ML-r2SCAN gives tetragonal Au2IrSn (space group I-42m, #121) a real permittivity ε′ at 633 nm of 1.9.
ML-r2SCAN predicts that tetragonal GaRu9Zr2 (space group P4/mmm, #123) has a real permittivity ε′ at 633 nm of -12.1.
ML-r2SCAN predicts that tetragonal Al4MgY5 (space group P4/mmm, #123) has a real permittivity ε′ at 633 nm of -2.4.
ML-r2SCAN+rVV10 gives rhombohedral BrCI6LaSc4 (space group R3, #146) a real permittivity ε′ at 633 nm of 6.6.